Values estimated by a neural network for possibly hypothetical materials (not simulated directly)

1. Mo(110) on Ta2O5(110) (B-type pentoxide structure): ML-r2SCAN+rVV10 with HSE06 band edges Schottky barrier to the conduction band 1.0 eV
2. SrTaGe3 (P63/mmc): ML-r2SCAN predicted E_gap 0.0 eV
3. MgCo2V2O8 (C2/m, monoclinic): ML-r2SCAN+U (remark: without LO-TO splitting) ω_max(Γ) 885 cm^-1
4. amorphous Co44Ga44Al12 oxide: ML-r2SCAN+rVV10 (remark: a learned potential made the glass) E-modulus 111 GPa
5. Al0.9375Ga0.0625As0.6875P0.3125/AlAs0.5625P0.4375 on AlP0.875Sb0.125(001): ML-HSE06 + SOC (remark: this method failed a lab check) barrier height for electrons going from Al0.9375Ga0.0625As0.6875P0.3125 to AlAs0.5625P0.4375 -0.1 eV
6. GaP0.125As0.875–Al0.125Ga0.875As0.875P0.125 heterointerface, pseudomorphic on Ge(110): ML-HSE06 + SOC (remark: this method failed a lab check) barrier height for electrons going from GaAs0.875P0.125 to Al0.125Ga0.875As0.875P0.125 0.1 eV
7. Fe (P6/mmm, hexagonal), vacancy-mediated Fe self-diffusion, path: the easiest: ML-r2SCAN on a learned potential's paths E_mig 0.6 eV
8. AlB (P2/m, monoclinic): ML-r2SCAN, quasi-harmonic to first order average linear CTE at room temperature (r2SCAN) 11 ppm/°C
9. amorphous Al58Y28Si11Ti3 oxide: ML-r2SCAN (remark: a learned potential made the glass) form. energy -3.3 eV/atom
10. Na2Cu(SeO4)2·2H2O (P-1, triclinic): ML-r2SCAN (remark: without LO-TO splitting) ω_max(Γ) 3601 cm^-1
11. Ge (Im-3m, cubic), Cr at infinite dilution: ML-r2SCAN heat of solution with respect to the pure elemental solute 0.6 eV
12. Li12Al6Bi2Sb3Te (I212121): ML-r2SCAN+rVV10 predicted E_gap 0.0 eV
13. AgPbI3 (P21/m, monoclinic): ML-r2SCAN+rVV10 hole effective mass mp* 1.5 m_e
14. Na2Ta2H6Pb3O13 (Pm, monoclinic): ML-r2SCAN electronic part of the relative permittivity (εel) 4.0
15. MgTiMoO6 (P42nm, tetragonal): ML-r2SCAN electronic part of the relative permittivity (εel) 6.1
16. LaTiTaO6 (P312, trigonal): ML-r2SCANh electronic part of the relative permittivity (εel) 4.3